# Output of a DFT surrogate for possibly hypothetical materials

Within ML-r²SCAN, quasi-harmonic to first order, MgTi4N5 (space group I4/m) is found to have a r2SCAN-calculated average linear thermal expansivity at T = 300 K of 7.6 ppm/K.
Within ML-r²SCAN, Al8 C1 N7 (space group Fm$\bar{3}$m, No. 225) is found to have an average linear thermal expansion coefficient at 300 K of 6.5 ppm/K.
Within ML-r²SCAN, Al1 Ge2 (space group Fd$\bar{3}$m, No. 227) is found to have an average linear thermal expansion coefficient at 300 K of 7.9 ppm/K.
Within ML-r²SCAN, quasi-harmonic to first order, O5 Sc2 Ti1 (space group P2$_{1}$/c, No. 14) is found to have a r2SCAN-calculated average linear thermal expansivity at T = 300 K of 5.9 ppm/K.
Within ML-r²SCAN, Al4 C8 Cr1 Fe1 Y2 (space group P$\bar{3}$m1, No. 164) is found to have an average linear thermal expansion coefficient at 300 K of 6.3 ppm/K.
Within ML-r²SCAN, quasi-harmonic to first order, Au3 Ba15 Cu2 Po4 Ra6 Sb15 (space group Pc, No. 7) is found to have a r2SCAN-calculated average linear thermal expansivity at T = 300 K of 15.5 ppm/K.
Within ML-r²SCAN, Ca3 Zr1 (space group Pm$\bar{3}$m, No. 221) is found to have an average linear thermal expansion coefficient at 300 K of 16.7 ppm/K.
Within ML-r²SCAN, quasi-harmonic to first order, Ca2In2Ga2B (space group C2/m) is found to have a r2SCAN-calculated average linear thermal expansivity at T = 300 K of 16.3 ppm/K.
Within ML-r²SCAN, Cr1 Ru1 Zn1 (space group I4mm, No. 107) is found to have an average linear thermal expansion coefficient at 300 K of 10.3 ppm/K.
Within ML-r²SCAN, Hf1 Mo1 Sn4 (space group I4/mcm, No. 140) is found to have an average linear thermal expansion coefficient at 300 K of 11.0 ppm/K.
Within ML-r²SCAN, Hf1 Li2 Mg1 O4 (space group I$\bar{4}$m2, No. 119) is found to have an average linear thermal expansion coefficient at 300 K of 15.6 ppm/K.
Within ML-r²SCAN, quasi-harmonic to first order, F4 K2 Li3 (space group P3m1, No. 156) is found to have a r2SCAN-calculated average linear thermal expansivity at T = 300 K of 30.6 ppm/K.
MnRh6B4 (space group P6/mmm) was studied in ML-r²SCAN, quasi-harmonic to first order, where its r2SCAN-calculated average linear thermal expansivity at T = 300 K equals 8.3 ppm/K.
C6 Ga1 N12 Pb1 Si4 (space group P$\bar{6}$, No. 174) was studied in ML-r²SCAN, quasi-harmonic to first order, where its r2SCAN-calculated average linear thermal expansivity at T = 300 K equals 6.1 ppm/K.
Within ML-r²SCAN, quasi-harmonic to first order, Al1 Cr2 Pt5 (space group Pbam, No. 55) is found to have a r2SCAN-calculated average linear thermal expansivity at T = 300 K of 9.5 ppm/K.
Within ML-r²SCAN+rVV10, AgCuSe (space group P4/mnc) is found to have an average linear thermal expansion coefficient at 300 K of 20.6 ppm/K.
Within ML-r²SCAN+U, Co1 Ga1 O6 Y2 (space group P2$_{1}$/c, No. 14) is found to have an average linear thermal expansion coefficient at 300 K of 7.4 ppm/K.
Hf2Bi (space group I4/mmm) was studied in ML-r²SCAN+rVV10, where its average linear thermal expansion coefficient at 300 K equals 8.9 ppm/K.
Within ML-r²SCAN, quasi-harmonic to first order, Cr7 La2 P9 (space group R$\bar{3}$, No. 148) is found to have a r2SCAN-calculated average linear thermal expansivity at T = 300 K of 9.7 ppm/K.
AlTaO$_{4}$ (aluminum orthotantalate) (space group P2/c, No. 13) was studied in ML-r²SCAN, where its average linear thermal expansion coefficient at 300 K equals 4.7 ppm/K.
Ag3 B4 Li1 Se8 (space group Pc, No. 7) was studied in ML-r²SCAN, where its average linear thermal expansion coefficient at 300 K equals 10.7 ppm/K.
Within ML-r²SCAN+rVV10, quasi-harmonic to first order, V12Ag6Mo9Ir8 (space group Pm-3m) is found to have a r2SCAN-calculated average linear thermal expansivity at T = 300 K of 7.2 ppm/K.
Within ML-r²SCAN, ZrCuNi2 (space group P4/nmm) is found to have an average linear thermal expansion coefficient at 300 K of 11.3 ppm/K.
Al2 Mn1 Pu1 (space group Cmcm, No. 63) was studied in ML-r²SCAN, quasi-harmonic to first order, where its r2SCAN-calculated average linear thermal expansivity at T = 300 K equals 15.2 ppm/K.